Neural-network predictions for possibly hypothetical materials.

With ML-r²SCAN with HSE06 band edges, we obtain for N on O's site in ScAlO3 [Pnma] (remark: further charges may be stable) an ε(+/0) − Ev of 1.56 eV.